{"compound": "Tl3NiO", "space_group": "Cm", "method": "ML-r2SCAN meta-GGA", "unscreened plasma energy (minimum over polarisation directions) [eV]": 1.70}
{"compound": "Ba3NiBi", "space_group": "P21/m", "method": "ML-r2SCAN+rVV10", "N(E_F) [per eV per atom]": 0.494}
{"compound": "Pd2MnF6", "space_group": "C2/m", "method": "ML-r2SCAN+U shifted to the HSE06 gap", "α at 589 nm (direct transitions only) [per μm]": 0.0}
{"compound": "AlAu5", "space_group": "R32", "method": "ML-r2SCAN meta-GGA", "DOS at the Fermi level [per eV per atom]": 0.267}